Machine-learning estimates, not calculations

compound & theory & remark & interfacial work of separation [J/m²] \\
\hline
orthorhombic Ag2BaSnS4 (001) on top of cubic ScN (100) & ML-r2SCAN+rVV10 & - & 0.67 \\
cubic GaP (110) on top of cubic Y2O3 (110) & ML-r2SCAN+rVV10 & - & 1.52 \\
Fm-3m VH2(110) on I-42m Cu2HgSiTe4(110) & ML-r2SCAN+rVV10 & this method failed a lab check: work of separation & 0.92 \\
orthorhombic NbB (111) on top of hexagonal Ru (0001) & ML-r2SCAN+rVV10 & - & 5.4 \\
antifluorite Ir2P (111) on top of fcc Al (111) & ML-r2SCAN+rVV10 & - & 3.73 \\
hexagonal Nd (0001) on top of hcp Tl (0001) & ML-r2SCAN+rVV10 & - & 1.54 \\
tetragonal CuInSe2 (110) on top of cubic Tl2PtCl6 (100) & ML-r2SCAN+rVV10 & - & 0.26 \\
Pm-3m ScRh3(111) on P42/mnm CoF2(110) & ML-r2SCAN+rVV10 & this method failed a lab check: work of separation & 1.26 \\
Cmcm HfGe2(021) on F-43m GaAs(110) & ML-r2SCAN+rVV10 & this method failed a lab check: work of separation & 0.85 \\
tetragonal TiAl3 (112) on top of cubic LaH2 (110) & ML-r2SCAN+rVV10 & - & 1.33 \\
rhombohedral Ga2O3 (0001) on top of trigonal GeO2 (10-10) & ML-r2SCAN+rVV10 & - & 1.78 \\
cubic ScAl3 (111) on top of cubic Laves phase PrPt2 (111) & ML-r2SCAN+rVV10 & - & 3.47 \\
Pm-3m MgAg(110) on R-3c Al2O3(0001) & ML-r2SCAN+rVV10 & this method failed a lab check: work of separation & 1.55 \\
Cmce CoGe2(110) on Pnnm CrB4(001) & ML-r2SCAN+rVV10 & - & 3.5 \\
Pt (111) coating on C-terminated Ti3AlC (111) & ML-r2SCAN+rVV10 & this method has passed no lab check, and failed one on pairs that react & 5.23 \\
tetragonal PdHg (101) on top of SiO2 (100) (P41212) & ML-r2SCAN+rVV10 & this method failed a lab check: work of separation & 1.42 \\
monoclinic MgV2O6 (001) on top of cubic GaN (100) & ML-r2SCAN+rVV10 & - & 2.28 \\
tetragonal KGa3 (112) on top of cubic LaP (100) & ML-r2SCAN+rVV10 & - & 0.96 \\
I4/mmm HfH2(101) on Cmcm V2B3(111) & ML-r2SCAN+rVV10 & - & 3.34 \\
CsCl-type TlCl (110) on top of cubic CaTe (100) & ML-r2SCAN+rVV10 & - & 0.58 \\
hexagonal NbAu2 (11-20) on top of cubic SiC2N4 (110) & ML-r2SCAN+rVV10 & this method failed a lab check: work of separation & 0.81 \\
fcc Cu (111) on top of α-Ga (100) & ML-r2SCAN+rVV10 & - & 2.58 \\
rhombohedral Bi (0001) on top of trigonal AgScSe2 (10-12) & ML-r2SCAN+rVV10 & this method failed a lab check: work of separation & 0.44 \\
trigonal Ti2O (10-10) on top of orthorhombic PtSi (011) & ML-r2SCAN+rVV10 & - & 3.95 \\
P-3m1 ZrTe2(0001) on P21/m Pt6Si5(001) & ML-r2SCAN+rVV10 & - & 1 \\
P21/c Ba3As14(010) on Pnma P2O5(100) & ML-r2SCAN+rVV10 & - & 0.42 \\
TiSi2 (111) (Fddd) on top of orthorhombic Y4C5 (100) & ML-r2SCAN+rVV10 & - & 1.59 \\
Pd(001) on B-ended ZrB2(0001) (aluminium diboride structure) & ML-r2SCAN+rVV10 & this method has passed no lab check, and failed one on pairs that react & 4.77 \\
tetragonal NbTe4 (110) on top of anti-Ruddlesden–Popper Ca4Bi2O (001) & ML-r2SCAN+rVV10 & this method failed a lab check: work of separation & 0.51 \\
I4/mmm NbGa3(001) on Fm-3m Fe3Si(110) & ML-r2SCAN+rVV10 & - & 3.48 \\
cubic ErSb (100) on top of tetragonal CrO2 (101) & ML-r2SCAN+rVV10 & - & 2.23 \\
I4/mmm Pa(101) on Fm-3m SrO(100) & ML-r2SCAN+rVV10 & this method failed a lab check: work of separation & 1.96 \\